| compound | symmetry | functional | photon energy hν at the 1 per micron onset of direct absorption [eV] |
|---|---|---|---|
| Bi₅In₂MnTaRb₆ | P1 | ML-r²SCAN shifted to the HSE06 gap | 1.04 |
| In₁₆H₁₁BrCl₂O₂ | P-1 | ML-r²SCAN+rVV10 shifted to the HSE06 gap | 1.33 |
| Cu₂SnH₃Se₂O₁₀ | C2/m | ML-r²SCAN shifted to the HSE06 gap | 3.99 |
| Y₂Lu₄S₉ | C2/c | ML-r²SCAN shifted to the HSE06 gap with spin–orbit coupling | 3.11 |
| CsMgI3 | P63/mmc | ML-r²SCAN+rVV10 shifted to the HSE06 gap | 4.61 |
| MnCrF6 | P-1 | ML-r²SCAN+U shifted to the HSE06 gap | 3.25 |
| C₄H₇BF₂N₂O₂ | P2₁/c | ML-r²SCAN+rVV10 shifted to the HSE06 gap | 4.77 |
| Na₂AlO₃H | P-1 | ML-r²SCAN shifted to the HSE06 gap | 5.74 |
| Ba₃Ti₃O₁₂La₂ | P-62m | ML-r²SCAN shifted to the HSE06 gap | 4.32 |
| LaSi₄B₁₈C | C2/m | ML-r²SCAN shifted to the HSE06 gap | 2.41 |
| Mg2Ge3O8 | C2/m | ML-r²SCAN shifted to the HSE06 gap | 5.70 |
| Pb₂HfN₁₂O₃₆ | P-1 | ML-r²SCAN+rVV10 shifted to the HSE06 gap | 4.25 |
| CoHfGdHO₄ | P6₃/mmc | ML-r²SCAN+U shifted to the HSE06 gap | 3.92 |
| Rb2GeOS2 | C2/m | ML-r²SCAN+rVV10 shifted to the HSE06 gap | 4.35 |
| B₁₀TeAs₆Se₄S | P2₁2₁2₁ | ML-r²SCAN shifted to the HSE06 gap | 2.92 |
| Ta₂SnBaO₈ | P-3 | ML-r²SCAN shifted to the HSE06 gap | 6.29 |
| PaBa₂K₃S₆ | C2/m | ML-r²SCAN+rVV10 shifted to the HSE06 gap | 3.58 |
| Ag₃AsO₄ (silver orthoarsenate) | C2/c | ML-r²SCAN shifted to the HSE06 gap | 2.11 |
| Zn₂SrTe₂ | P2/m | ML-r²SCAN+rVV10 shifted to the HSE06 gap | 1.88 |
| NaBa₂RbF₁₂ | P2/c | ML-r²SCAN shifted to the HSE06 gap | 3.44 |
| NbK₂O₂F₃ | P2 | ML-r²SCAN shifted to the HSE06 gap | 5.31 |
| C₁₁H₁₀ClCuN₃O₂ | P-1 | ML-r²SCAN+rVV10 shifted to the HSE06 gap | 3.36 |
| C₁₄H₁₀Cu₂N₆O | Pc | ML-r²SCAN shifted to the HSE06 gap | 2.21 |
| TlBeRb₇I₄F₆ | Cm | ML-r²SCAN+rVV10 shifted to the HSE06 gap | 4.83 |
| CrNaRb₂Cl₆ | Fm-3m | ML-r²SCAN+U+rVV10 shifted to the HSE06 gap | 4.19 |
| TlAc₁₄Ge₇Br₁₄Cl | P-1 | ML-r²SCAN+rVV10 shifted to the HSE06 gap | 0.71 |
| EuCuF6 | Fm-3m | ML-r²SCAN shifted to the HSE06 gap | 3.20 |
| Pt₂Fe₃NpBa₂O₁₃ | P-1 | ML-r²SCAN+U shifted to the HSE06 gap | 2.50 |
| Mn2GeO5 | Pnnm | ML-r²SCAN+U shifted to the HSE06 gap | 3.21 |
| BaCuScTe3 | Cmcm | ML-r²SCAN shifted to the HSE06 gap with spin–orbit coupling | 1.14 |
| Ta₃Ho₄AsO₁₆ | R3m | ML-r²SCAN shifted to the HSE06 gap | 5.24 |
| IrCaF₆ | R-3 | ML-r²SCAN shifted to the HSE06 gap | 2.27 |